# Learned estimates of DFT results for materials that may not exist

the NaSb0.25Ta0.75O3/NaSbO3 heterojunction on NdGaO3(001) was studied in an ML model of a dielectric-dependent hybrid+SOC (remark: this method failed a lab check), where its conduction-band edge of NaSbO3 above that of NaTa0.75Sb0.25O3 equals -1.63 eV.
the β-Al1.25In0.5Ga0.25O3/β-Al0.25In0.25Ga1.5O3 heterojunction on β-AlIn0.25Ga0.75O3(001) was studied in an ML model of a dielectric-dependent hybrid+SOC (remark: this method failed a lab check), where its conduction-band edge of β-Al0.25In0.25Ga1.5O3 above that of β-Al1.25In0.5Ga0.25O3 equals -0.40 eV.
the CaSnO3/LaLuO3 heterojunction on LaSc0.25In0.75O3(001) was studied in an ML model of a dielectric-dependent hybrid+SOC (remark: this method failed a lab check), where its conduction-band edge of LaLuO3 above that of CaSnO3 equals 3.33 eV.
BaSn0.25Ti0.75O3/Ba0.5Pb0.5ZrO3 on K0.5Na0.5TaO3(001) was studied in an ML model of a dielectric-dependent hybrid+SOC (remark: this method failed a lab check), where its conduction-band edge of Ba0.5Pb0.5ZrO3 above that of BaSn0.25Ti0.75O3 equals 1.18 eV.
the Ba0.5Pb0.5Hf0.25Ti0.75O3/CaGeO3 heterojunction on Sr0.5Pb0.5SnO3(001) was studied in an ML model of a dielectric-dependent hybrid+SOC (remark: this method failed a lab check), where its conduction-band edge of CaGeO3 above that of Ba0.5Pb0.5Hf0.25Ti0.75O3 equals -0.27 eV.
Within an ML model of a dielectric-dependent hybrid+SOC, the Na0.5K0.5NbO3/AgNbO3 heterojunction on K0.5Na0.5NbO3(001) (remark: this method failed a lab check) is found to have a conduction-band edge of AgNbO3 above that of K0.5Na0.5NbO3 of -0.06 eV.
Within an ML model of a dielectric-dependent hybrid+SOC, the SrHf0.5Zr0.5O3/Pb0.5Ca0.5SnO3 heterojunction on Ba0.5Pb0.5ZrO3(001) (remark: this method failed a lab check) is found to have a conduction-band edge of Ca0.5Pb0.5SnO3 above that of SrZr0.5Hf0.5O3 of -2.07 eV.
Within an ML model of a dielectric-dependent hybrid+SOC, SrHf0.5Ti0.5O3/Sr0.5Pb0.5Sn0.75Ti0.25O3 on Ba0.5Ca0.5TiO3(001) (remark: this method failed a lab check) is found to have a conduction-band edge of Sr0.5Pb0.5Sn0.75Ti0.25O3 above that of SrHf0.5Ti0.5O3 of 0.13 eV.